Provenance: each value below was estimated by a machine-learned model emulating the named method, and none was calculated or measured. Some random noise has been added.

Method: surrogate r2SCAN+rVV10; property: work of separation after relaxation; structure: an interface holding 7.1 F atoms per square nanometre between Pd(111) and Mo2C(111) (remark: this method has passed no lab check, and failed one on pairs that react); value: 0.8 J/m^2.
The surrogate hybrid DFT (HSE06) functional places the association energy (positive = bound) for neutral defects for the La-Si pair (La_Ti–Si_Ti) in rutile (titanium(IV) oxide) at about 0.5 eV.
With surrogate r2SCAN+rVV10, the work of separation for the Au(001)/Si-ended CoSi(111) interface after the addition of Cl impurities at 1.1e15 cm⁻² (remark: this method has passed no lab check, and failed one on pairs that react) is 1.20 J/m^2.
The short answer is that the surrogate hybrid DFT (HSE06) cumulative binding energy for a vacant site bordered by two B and two C in substitutional positions in diamond-cubic Ge (Fd$\bar{3}$m) (remark: all defects neutral) is 0.9 eV.
Entry for a single Sc interstitial where amorphous La0.6Sc0.4O1.5 meets SiGe(001) (remark: an idealized interface; a learned potential made the glass): surrogate DFT (r2SCAN) bulk-to-interface segregation energy = -3.03 eV.
Entry for the H-Si pair (H_O–Si_O) in rhombohedral LaAlO₃ (R3̄c, #167): surrogate hybrid DFT (HSE06) complex binding energy (energy released on pairing) for neutral defects = 0.8 eV.
The short answer is that the surrogate hybrid DFT (HSE06) binding energy of the complex (neutral defects, > 0 is attractive) for Bi incorporated on the O sublattice complexed with Pd incorporated on the Hf sublattice (BiO–PdHf) in ferroelectric orthorhombic HfO2 is 5.27 eV.
At the surrogate hybrid DFT (HSE06) level, the sequential binding energy (energy with which the preformed neutral cluster holds one further neutral interstitial) for C at an interstitial site attached to a vacant site bordered by one P in substitutional positions in Ge is about 3.9 eV.
